Calculated results with some random noise added

{"compound": "zinc-blende GaAs", "space_group": "F-43m", "system": "Si(As)-Mg(Ga) associate", "method": "approximate HSE06 hybrid DFT", "charge-state transition level (0/−1) under the CBM [eV]": 1.17}
{"compound": "wurtzite AlN", "space_group": "P63mc", "system": "Sc on Al's site next to Zr on Al's site", "method": "approximate HSE06 hybrid DFT", "charge-state transition level (+1/0) under the CBM [eV]": 1.14}
{"compound": "alpha-Al2O3", "space_group": "R-3c", "system": "Hf on Al's site next to a vacancy of Al", "method": "approximate HSE06 hybrid DFT", "charge-state transition level (−2/−3) under the CBM [eV]": 0.56}
{"compound": "diamond cubic Si", "space_group": "Fd-3m", "system": "B on Si's site next to a vacancy of Si", "method": "approximate HSE06 hybrid DFT", "charge-state transition level (0/−1) under the CBM [eV]": 0.31}
{"compound": "4H-SiC", "system": "V(Si)-B(C) associate", "method": "approximate HSE06 hybrid DFT", "remark": "B_C–v_Si(0) can rearrange into a lower defect; B_C–v_Si(-1) can rearrange into a lower defect; B_C–v_Si can rearrange into a lower defect", "charge-state transition level (0/−1) under the CBM [eV]": 1.94}
{"compound": "HfZrO4", "space_group": "Pc", "system": "La on Hf's site next to N on O's site, an ordered alloy", "method": "approximate HSE06 hybrid DFT", "charge-state transition level (+2/0) under the CBM [eV]": 3.46}
{"compound": "HfO2", "space_group": "Pca21", "system": "Ti on Hf's site next to Zr on Hf's site", "method": "approximate HSE06 hybrid DFT", "charge-state transition level (0/−1) under the CBM [eV]": 2.26}
{"compound": "α-quartz SiO2", "space_group": "P3221", "system": "Sn on Si's site next to interstitial F", "method": "approximate HSE06 hybrid DFT", "remark": "Sn_Si–F_i can rearrange into a lower defect", "charge-state transition level (0/−1) under the CBM [eV]": 6.21}